non-crystalline Ga$_{0.49}$Hf$_{0.39}$Al$_{0.12}$O$_{x}$ by ML-r2SCAN+rVV10 (remark: a learned potential made the glass) -> energy of formation from the elements -2.86 eV/atom
Zn impurity in Ir at T = 600 K by ML-r²SCAN -> free energy of grain boundary segregation -0.31 eV
Rb$_{5}$CuO$_{2}$(CO$_{3}$) (space group Pmm2), (001) slab by ML-r²SCAN -> ionisation energy 1.46 eV
amorphous Al33Ti27Hf26B14 oxide by ML-r2SCAN+rVV10 (remark: a learned potential made the glass) -> elastic modulus (E) 129 GPa
(21$\bar{3}$4) Cr$_{7}$CoRh$_{6}$ surface (space group R$\bar{3}$) by ML-r²SCAN -> E$_{surf}$ 2.33 J/m^2
Lu3Th2Ga3P4O23 (space group P21/m) by ML-r²SCAN (remark: without LO-TO splitting) -> maximum zone-center phonon frequency (no LO-TO splitting) 1092 cm^-1
MgF$_{2}$ (100) on an YZn (100) substrate, fit 2 by ML-r2SCAN+rVV10 (remark: this method failed a lab check) -> work of separation 1.13 J/m^2
C8N2Br4 (space group Immm), (110) surface by ML-r2SCAN+rVV10 -> E$_{surf}$ 0.15 J/m^2
In$_{0.125}$Al$_{0.8125}$Ga$_{0.0625}$As$_{0.0625}$P$_{0.9375}$/InP$_{0.6875}$As$_{0.3125}$ heterojunction, coherently strained to (001)-oriented GaAs by ML-HSE06+SOC (remark: this method failed a lab check) -> conduction band step from In$_{0.125}$Al$_{0.8125}$Ga$_{0.0625}$As$_{0.0625}$P$_{0.9375}$ to InAs$_{0.3125}$P$_{0.6875}$ -0.19 eV
monolayer ZrNCl on Nb(100) by ML-r2SCAN+rVV10 -> unrelaxed W$_{sep}$ 1.17 J/m^2
(010) Ca$_{2}$ZnMnO$_{5}$ surface (space group Ima2) by ML-r2SCAN+rVV10 -> E$_{surf}$ 1.44 J/m^2
ZrRu (111) on a La$_{4}$Ti$_{3}$O$_{12}$ (0001) substrate by ML-r2SCAN+rVV10 (remark: this method failed a lab check) -> work of separation 2.20 J/m^2